Estimates, from a fitted model

ML-estimated thermal conductivity [W/(m K)]
PrH2ClO2 = 1.64
Ca0.9Hg0.1Cl2 (P42/mnm) = 1.46
Eu4P3N = 2.13
La2Ba3As4 (Pnma) = 0.90
Na4SiP8 = 1.78
LaSbTe2O = 1.19
Ga0.93Sb1.07Se0.15 = 4.85
SnH9C3.84Si0.16Cl3 = 1.44
SnAg2CdSe4 = 0.80
Pb0.8Ge0.2S = 0.62
MnPH2Cl2 = 2.06
Ga2CaF8 = 2.71
Tb3Te3As = 1.28
Fe4Sr3Cs6F24 = 1.26
SmAgSeO = 1.60
ZnCa2C3O9 = 2.16
Sn2AgRb3I3Cl5 = 0.296
AsMg = 2.34
BiAuSe = 1.47
Cu3ZrS2.8Se1.2 = 1.93
Zn3Cs2Te4 = 0.76
BiZnK = 2.11
InCe3S6 = 1.03
Zr0.6Ti0.4CoSb = 12.1
NiTiO = 4.99
CuYScO = 15.6
Sm2Ba3As4S16 = 0.89
ErSr4B3O10 = 1.56
TaEu3O7 = 1.91
Ru4ScP2 = 10.8
In5Se4 = 0.85
Mo3FeNbBa6O16 = 1.93